Estimated by a model fitted to DFT

fluorite CaF2, 1NN complex of the Hf-on-Ca substitution with an extra Ca atom between lattice sites | ML-estimated HSE06 | binding energy of the -1 complex: 1.27 eV
α-Al2O3 (space group R-3c), nearest-neighbor pair of a Na atom at an interstitial site and P in place of one O atom | surrogate HSE06 | energy lowering upon pairing, P_O(+3) + Na_i(+1) → P_O–Na_i(+4): -0.65 eV
hafnon, HfSiO4, C on O's site next to a vacancy of Hf | surrogate HSE06 | binding energy evaluated at the valence band's top: 2.02 eV
polar orthorhombic HfO2, Ti_Hf-Cr_i complex | ML-predicted HSE06 | binding energy (positive if they attract) (Ti_Hf(0) + Cr_i(+1) → Ti_Hf–Cr_i(+1)): 0.55 eV
rock-salt MgO, C_i-Na_i pair | estimated HSE06 | charge-conserving binding energy for C_i(+2) + Na_i(+1) → C_i–Na_i(+3): -0.52 eV
wurtzite AlN, nearest-neighbour configuration of one Fe atom in an interstitial position and one Be atom in place of a host Al atom | ML-HSE06 | pair binding energy at total charge +1: 2.22 eV
monoclinic ZrO2 (space group P21/c), Mo_Zr-V_O pair | surrogate HSE06 | Fermi-level-dependent binding energy at the conduction band's bottom: 1.23 eV
SiGe, ordered as zinc blende (the real alloy is random), C on Si's site next to F on Si's site | ML-predicted HSE06 | binding energy with the Fermi level at the valence band's top: 0.32 eV
β-Ga2O3, Co at an interstitial site and the B_Ga substitutional defect side by side | surrogate HSE06 | fixed-charge binding energy for B_Ga(+1) + Co_i(+2) → B_Ga–Co_i(+3): 0.4 eV
InGaZnO4 (space group P2/m), Be_Zn-Hf_In complex, an ordered alloy | estimated HSE06 | binding energy for Be_Zn(+1) + Hf_In(+1) → Be_Zn–Hf_In(+2): -0.16 eV
diamond cubic Si, nearest-neighbor pair of an Y atom occupying a Si site and substitutional Sb on the Si sublattice | surrogate HSE06 | binding energy with pair and constituents neutral: 1.3 eV
4H-SiC, interstitial H beside a Ge atom occupying a Si site | ML-HSE06 | binding energy (positive if they attract) (between neutral defects): 0.01 eV